formula & space group & case & functional & remark & result \\
\hline
LiGeSe2 & P21/c & Au on Li's site, in the growth that favours it most & ML-r2SCAN+rVV10 with HSE06 band edges & further charges may be stable & formation energy with the Fermi level at midgap 0.53 eV \\
amorphous Lu₀.₇Al₀.₃S₁.₅ gate dielectric on GaN & - & - & ML-r2SCAN with hybrid band edges & a learned potential made the glass; this method failed a lab check & CBO (Lu₀.₇Al₀.₃S₁.₅ − GaN) 1.31 eV \\
amorphous SiO₂/HfO₂ with a mixed-oxide dipole layer (75% Cs, 25% Ti) & - & - & ML-r²SCAN & a learned potential made the glass; this method failed a lab check; the HfO2 is largely crystalline & ΔV_th -1.722 V \\
Ca₂SiS₄ & P2₁, no. 4 & neutral Ca vacancy defect, Ca-rich & ML-r2SCAN+rVV10 & - & formation energy 7.00 eV \\
Ge₀.₃₅Te₀.₃₁Se₀.₂₁Sb₀.₁₃ glass & - & - & ML-r²SCAN & a learned potential made the glass & static relative permittivity ε_r 30.1 \\
Tm₂Ge₃Te₆ & C2, no. 5 & neutral Ge vacancy defect, Ge-rich & ML-r2SCAN+rVV10 & - & formation energy 0.41 eV \\
lanthanum tantalum silicon oxynitride glass (Ta/(La+Ta+Si) = 0.33, Si/(La+Ta+Si) = 0.3, N/(N+O) = 0.34) & - & - & an ML model of a learned potential & - & specific mass 6.09 g cm⁻³ \\
W(110) on YB6(111) (calcium hexaboride structure) & - & - & ML-r2SCAN+rVV10 & this method failed a lab check & interfacial work of separation 3.49 J m⁻² \\
interface of Ga₀.₈₇₅In₀.₁₂₅P with Ge₀.₁₈₇₅Si₀.₈₁₂₅, strained to Si₀.₂₅Ge₀.₇₅ (001) & - & - & ML-HSE06 + spin-orbit coupling & this method failed a lab check & VBO (In₀.₁₂₅Ga₀.₈₇₅P − Si₀.₈₁₂₅Ge₀.₁₈₇₅) -0.29 eV \\
Si₀.₄₄Sn₀.₃₁Zr₀.₂₅O₂ glass & - & - & ML-r²SCAN & a learned potential made the glass & static relative permittivity ε_r 9.9 \\
Sr₂InNbO₆(111) slab & C2/m, no. 12 & from the bulk band edges & ML-r²SCAN & - & VBM depth below vacuum 6.69 eV \\
Ca₂CuAu₄Ga₃ & P4̄m2, no. 115 & neutral Ca vacancy defect, Ca-rich & ML-r²SCAN & - & formation energy 3.14 eV \\
AgAuF6 & R-3 & - & ML-HSE & - & predicted E_g 1.38 eV \\
SrNbAlCdO₆ & F4̄3m, no. 216 & - & ML-r²SCAN & - & direction-averaged coefficient of linear thermal expansion (CLTE) at 300 K 8.9 ppm/°C \\
S₀.₄₉As₀.₃₃Ge₀.₁Ga₀.₀₈ glass & - & - & an ML model of a learned potential & - & specific mass 3.37 g cm⁻³ \\
Ca₉Mg₄Ge₃Br₂₄Cl₈ & Immm, no. 71 & - & ML-HSE & - & predicted E_g 3.93 eV \\
RbCaAl3Si5O16 & P-1 & - & ML-r2SCAN+rVV10 & - & incompressibility 60 GPa \\
La₂Hf₂O₇(110) (Fd3̄m) covered by Ni₃Si(100) (Pm3̄m) & - & - & ML-r2SCAN+rVV10 & this method failed a lab check & interfacial work of separation 1.15 J m⁻² \\
F-43m NbFeSb(110) on P63/mmc WSe2(0001) & - & - & ML-r2SCAN+rVV10 & this method failed a lab check & interfacial work of separation 0.76 J m⁻² \\
C₄H₁₀Cl₄S₂Te & Cccm, no. 66 & - & ML-r2SCAN+rVV10 & - & hole effective mass m_h* 1.70 m0 \\
YTi2Co9 & Fmmm & - & ML-PBEsol + spin-orbit coupling & - & electron-phonon resistivity at 300 K 57 uOhm cm \\
Y₂Pt₂Si(010) slab & C2/c, no. 15 & - & ML-r²SCAN & - & WF 3.64 eV \\
NiH₃₈C₂₃S₂N₈ & R3, no. 146 & - & ML-r2SCAN+rVV10 & - & electron effective mass m* 18.1 m0 \\
SrBa₂Pb₄S₇ & C2/m, no. 12 & - & ML-r2SCAN+rVV10 & - & enthalpy of formation -1.44 eV/atom \\